Machine-learning estimates, not calculations

Interstitial Mn in the +2 charge state in zinc-blende ZnSe was studied in ML-r2SCAN, where its rate-limiting migration barrier equals 0.57 eV.
Within ML-estimated r2SCAN, Br_Ni bound to a nearest-neighbour Ni vacancy in Ni in Fm-3m (fcc) is found to have a long-range migration barrier of 1.24 eV.
Within ML-predicted HSE06, C migration by the interstitial mechanism in Al2O3 in R-3c (corundum, charge 0) is found to have a migration barrier of 2.59 eV.
Within estimated r2SCAN, substitutional O on the Te sublattice diffusing with a Te vacancy in the 0 charge state in ZnTe (zinc-blende) is found to have an activation energy for migration of 2.03 eV.
Within surrogate r2SCAN, interstitial Zn diffusion in C in Fd-3m (diamond-cubic, charge +2) is found to have a migration barrier of 1.31 eV.
Interstitial Co atoms in charge state +1 in SiGe (ordered zinc-blende) was studied in surrogate HSE06, where its migration barrier equals 0.63 eV.
The H interstitial in the -1 charge state in SrTiO3 (tetragonal) was studied in ML-estimated r2SCAN, where its migration barrier equals 0.86 eV.
Within surrogate HSE06, the interstitial Ag atom carrying total charge +2 in HfO2 in Pca21 (polar orthorhombic) is found to have an activation energy for migration of 1.71 eV.
Within ML-predicted r2SCAN, Nb_Zn + V_Zn complex, q = +1 in wurtzite ZnO is found to have a migration barrier of 1.79 eV.
Within ML-estimated r2SCAN, migration of interstitial bromine in CaF2 in Fm-3m (fluorite-type, charge +1) is found to have a diffusion barrier of 1.1 eV.
Within surrogate r2SCAN, diffusing Y interstitials with charge +3 in Si3N4 in P63/m (β-phase) is found to have a kinetic barrier to long-range diffusion of 0.32 eV.
Within ML-HSE, vanadium diffusing interstitially in bixbyite Y2O3 (charge state +3) is found to have a migration barrier of 1.9 eV.